Estimated by a model fitted to DFT

{"compound": "Mg(10-11)/NdPt2(100) stack", "method": "ML-predicted r2SCAN+rVV10", "work of separation W_sep [J m-2]": 2.53}
{"compound": "AgLaOS(001)/LaAsTe(001) stack", "method": "ML-predicted r2SCAN+rVV10", "work of separation W_sep [J m-2]": 1.6}
{"compound": "IrO2(100)/Ag3Sn(021) stack", "method": "ML-predicted r2SCAN+rVV10", "work of separation W_sep [J m-2]": 1.9}
{"compound": "C2/m Nb6C5(11-1) on I4/mmm K2UO4(001)", "method": "ML-predicted r2SCAN+rVV10", "remark": "this method failed a lab check: work of separation", "work of separation W_sep [J m-2]": 1.4}
{"compound": "Fm-3m Ag(110) on I-43d Cu15Si4(110)", "method": "ML-predicted r2SCAN+rVV10", "work of separation W_sep [J m-2]": 2.44}
{"compound": "P63/mmc NiSb(0001) on I41/amd YSi2(001)", "method": "ML-predicted r2SCAN+rVV10", "work of separation W_sep [J m-2]": 3.31}
{"compound": "V2C(110)/TmMg(100) stack", "method": "ML-predicted r2SCAN+rVV10", "work of separation W_sep [J m-2]": 3.54}
{"compound": "Cmcm SrSn(111) on P63/mmc ZrNi3(10-10)", "method": "ML-predicted r2SCAN+rVV10", "work of separation W_sep [J m-2]": 2.39}
{"compound": "Sr(111)/N-terminated MoN(11−20) interface", "method": "ML-predicted r2SCAN+rVV10", "remark": "this method has passed no lab check, and failed one on pairs that react", "work of separation W_sep [J m-2]": 2.3}
{"compound": "P63/mmc Co(0001) on P63/mmc Ti(10-11)", "method": "ML-predicted r2SCAN+rVV10", "work of separation W_sep [J m-2]": 5.05}
{"compound": "Ti3SiC2(0001)/CeO2(110) stack", "method": "ML-predicted r2SCAN+rVV10", "remark": "this method failed a lab check: work of separation", "work of separation W_sep [J m-2]": 3.39}
{"compound": "Fd-3m LaRu2(100) on Fm-3m Rb2S(110)", "method": "ML-predicted r2SCAN+rVV10", "remark": "this method failed a lab check: work of separation", "work of separation W_sep [J m-2]": 1.11}
{"compound": "P6/mmm YCu5(11-21) on R-3m RbTbSe2(10-14)", "method": "ML-predicted r2SCAN+rVV10", "remark": "this method failed a lab check: work of separation", "work of separation W_sep [J m-2]": 1.06}
{"compound": "ZrTe(10-10)/Hf3Si2(111) stack", "method": "ML-predicted r2SCAN+rVV10", "work of separation W_sep [J m-2]": 1.53}
{"compound": "Cu(001) on CaTiO3(100) (orthorhombic perovskite structure)", "method": "ML-predicted r2SCAN+rVV10", "remark": "this method failed a lab check: a work of adhesion's change between two substrates", "work of separation W_sep [J m-2]": 1.05}
{"compound": "Ag2O3(110)/KInTe2(110) stack", "method": "ML-predicted r2SCAN+rVV10", "work of separation W_sep [J m-2]": 1.7}
{"compound": "MoC(10-10)/NbB2(10-11) stack", "method": "ML-predicted r2SCAN+rVV10", "work of separation W_sep [J m-2]": 3.89}
{"compound": "Au(111)/RuB2(110) interface", "method": "ML-predicted r2SCAN+rVV10", "remark": "this method has passed no lab check, and failed one on pairs that react", "work of separation W_sep [J m-2]": 2.53}
{"compound": "Sr(0001)/K3As(10-10) stack", "method": "ML-predicted r2SCAN+rVV10", "remark": "this method failed a lab check: work of separation", "work of separation W_sep [J m-2]": 0.33}
{"compound": "P4/nmm CaHCl(001) on R-3m RbLaSe2(11-20)", "method": "ML-predicted r2SCAN+rVV10", "work of separation W_sep [J m-2]": 0.22}
{"compound": "Mn2Au(001)/SnO2(110) stack", "method": "ML-predicted r2SCAN+rVV10", "remark": "this method failed a lab check: work of separation", "work of separation W_sep [J m-2]": 2.44}
{"compound": "Ti6O(0001)/Hf3Te2(001) stack", "method": "ML-predicted r2SCAN+rVV10", "work of separation W_sep [J m-2]": 2.16}
{"compound": "Si(111)/Nd2O3(0001) stack", "method": "ML-predicted r2SCAN+rVV10", "work of separation W_sep [J m-2]": 1.45}
{"compound": "Mo(100)/NaI(100) stack", "method": "ML-predicted r2SCAN+rVV10", "remark": "this method failed a lab check: work of separation", "work of separation W_sep [J m-2]": 0.8}